Source of all values: a machine-learned model estimating the named method's output, not calculations or measurements. Some random noise has been added.

Within ML-r2SCAN, the work of separation after relaxation for Cu3Au(111) bonded to Al-ended Ti2AlN(0001) (211 MAX structure) with N impurities at 7.0e14 cm⁻² in between (remark: not checked against measurements) comes to 1.3 J/m2.
The relaxed separation work (lower of the values for leaving the impurity on the film or on the substrate) for a film of Rh(111) on rock salt-type LiF(001) with C at an areal density of 3.5 nm^-2 at the interface (remark: not checked against measurements), according to ML-r2SCAN, is 0.1 J/m².
The predicted relaxed separation work (lower of the values for leaving the impurity on the film or on the substrate) for Mo2C(111) (ζ-Fe2N structure) covered first with 0.67 ML of F and then with Mg(0001) (remark: not checked against measurements), using ML-r2SCAN, is 1.9 J/m2.
ML-r2SCAN+rVV10 puts the relaxed adhesion energy (work per area to split the interface, minimized over which surface keeps the impurity) for Sn(100) deposited over Cl at an areal density of 10.6 nm^-2 on HfGeO4(001) (scheelite structure) (remark: this method failed a lab check: a work of adhesion's change between two substrates) at 0.3 J/m2.
For reference, the ML-r2SCAN+rVV10 relaxed adhesion energy (work per area to split the interface, minimized over which surface keeps the impurity) for the CuAu(101)/Zr-ended aluminium diboride-type ZrB2(0001) boundary decorated with Cl at 10.3 atoms per nm² (remark: this method has passed no lab check, and failed one on pairs that react) is 0.4 J/m².
[ML-r2SCAN] The relaxed adhesion energy (work per area to split the interface, minimized over which surface keeps the impurity) for the W(110)-on-orthorhombic perovskite-type YAlO3(010) interface carrying 13.7 F atoms per square nanometre (remark: not checked against measurements) is 1.5 J/m2.
With ML-r2SCAN+rVV10, the relaxed separation work (lower of the values for leaving the impurity on the film or on the substrate) for the NiAl(110)/Sc-ended ScB2(11-21) (aluminium diboride structure) boundary decorated with 3.6 atoms/nm² of Zr (remark: this method has passed no lab check, and failed one on pairs that react) is 3.3 J/m2.
In the case of an overlayer of Sn(100) on B-ended ZrB2(0001) (aluminium diboride structure) with C at 5.3 atoms per nm² at the buried interface (remark: this method has passed no lab check, and failed one on pairs that react), the work of separation after relaxation from ML-r2SCAN+rVV10 is 1.5 J/m².
Modelling Hf(0001) deposited over an amount of N equivalent to 0.75 ML on Fe2P-type Pd2Si(11-21) (remark: this method has passed no lab check, and failed one on pairs that react) with ML-r2SCAN+rVV10, one finds that the relaxed work of adhesion is about 1.82 J/m2.
For the work of adhesion (energy per area to part the interface into relaxed surfaces, leaving the impurity where the energy is lower) for Au(111) in contact with rhombohedral oxyfluoride-type YOF(0001) across an interface containing a sheet density of 4.0e14 F atoms per cm² (remark: not checked against measurements), the ML-r2SCAN value is about 0.51 J/m².
